Estimates, from a fitted model

# ML-estimated transverse velocity [km/sec]
Yb₂Na₅AsS₈ is 2.29
GeO is 2.58
Zn2TiH2O5 is 2.81
CuPrCsTe₃ is 1.58
Ba₀.₄₂Ni₄Sb₆.₈Sn₅.₂ is 2.44
Zn₂GeSiAs₄ is 2.93
ZrHf₂ is 2.11
La₂SrO₄ is 2.84